Estimates for ideal, clean interfaces

1. orthorhombic Hf$_{3}$AlN (001) deposited on columbite MgNb$_{2}$O$_{6}$ (100): surrogate r²SCAN+rVV10 (remark: this method failed a lab check: work of separation) interface separation energy 1.9 J m-2
2. P-1 Bi4O7(010) on Fm-3m SnTe(111): surrogate r²SCAN+rVV10 interface separation energy 1.3 J m-2
3. cubic TiIr$_{3}$ (100) deposited on cubic YB$_{12}$ (100): surrogate r²SCAN+rVV10 interface separation energy 5.8 J m-2
4. Fm-3m Ag(110) on Fm-3m K2SnCl6(110): surrogate r²SCAN+rVV10 (remark: this method failed a lab check: work of separation) interface separation energy 0.8 J m-2
5. Fm-3m PtIn2(111) on R-3m RbLaO2(0001): surrogate r²SCAN+rVV10 (remark: this method failed a lab check: work of separation) interface separation energy 0.3 J m-2
6. Rh(111) on N-ended TaN(10−12) (tungsten carbide structure): surrogate r²SCAN+rVV10 (remark: this method has passed no lab check, and failed one on pairs that react) work of interfacial separation per unit area 2.8 J m-2
7. bct Pa (110) deposited on cubic NaF (100): surrogate r²SCAN+rVV10 (remark: this method failed a lab check: work of separation) interface separation energy 0.8 J m-2
8. bct Pa (101) deposited on tetragonal ZnF$_{2}$ (100): surrogate r²SCAN+rVV10 (remark: this method failed a lab check: work of separation) interface separation energy 2.9 J m-2
9. cubic SnTe (110) deposited on rhombohedral BiAlO$_{3}$ (11-20): surrogate r²SCAN+rVV10 interface separation energy 0.7 J m-2
10. hexagonal Sc$_{5}$Si$_{3}$ (0001) deposited on cubic AlP (111)A: surrogate r²SCAN+rVV10 (remark: this method failed a lab check: work of separation) interface separation energy 2.4 J m-2
11. α-W (100) deposited on γ-Li$_{3}$PO$_{4}$ (100): surrogate r²SCAN+rVV10 (remark: this method failed a lab check: work of separation) interface separation energy 0.9 J m-2
12. P63/mmc WB2(0001) on P-3m1 Li2CeN2(0001): surrogate r²SCAN+rVV10 (remark: this method failed a lab check: work of separation) interface separation energy 1.2 J m-2
13. P63/mmc Ta4AlC3(0001) on Fm-3m Ag(111): surrogate r²SCAN+rVV10 interface separation energy 3.2 J m-2
14. trirutile ZnSb$_{2}$O$_{6}$ (100) deposited on β-TeO$_{3}$ (10-11): surrogate r²SCAN+rVV10 interface separation energy 1.5 J m-2
15. tetragonal TiAl (001) deposited on hexagonal Ta$_{3}$AlC$_{2}$ (0001): surrogate r²SCAN+rVV10 interface separation energy 5.3 J m-2
16. tetragonal Ti$_{5}$Te$_{4}$ (100) deposited on trigonal MgBr$_{2}$ (0001): surrogate r²SCAN+rVV10 (remark: this method failed a lab check: work of separation) interface separation energy 0.1 J m-2
17. N-ended Ti$_{3}$AlN (001) with a Ni (111) overlayer: surrogate r²SCAN+rVV10 (remark: this method has passed no lab check, and failed one on pairs that react) work of interfacial separation per unit area 3.8 J m-2
18. F-43m BAs(111)A on R-3m NaLuS2(0001): surrogate r²SCAN+rVV10 interface separation energy 0.3 J m-2
19. cubic Laves phase NdPt$_{2}$ (100) deposited on tetragonal Na$_{2}$HgO$_{2}$ (001): surrogate r²SCAN+rVV10 (remark: this method failed a lab check: work of separation) interface separation energy 1.3 J m-2
20. tetragonal PdHg (101) deposited on monoclinic PbTi$_{3}$O$_{7}$ (001): surrogate r²SCAN+rVV10 (remark: this method failed a lab check: work of separation) interface separation energy 0.7 J m-2
21. tetragonal TiAl$_{3}$ (101) deposited on orthorhombic ThS$_{2}$ (011): surrogate r²SCAN+rVV10 (remark: this method failed a lab check: work of separation) interface separation energy 1.7 J m-2
22. Fd-3m ZrMo2(110) on Fm-3m Al(111): surrogate r²SCAN+rVV10 interface separation energy 4 J m-2
23. monoclinic Pd$_{7}$Se$_{2}$ (001) deposited on rhombohedral B$_{13}$C$_{2}$ (01-12): surrogate r²SCAN+rVV10 interface separation energy 3.8 J m-2
24. Pm-3m SmRh(100) on I4/mcm Cr5B3(112): surrogate r²SCAN+rVV10 interface separation energy 4.7 J m-2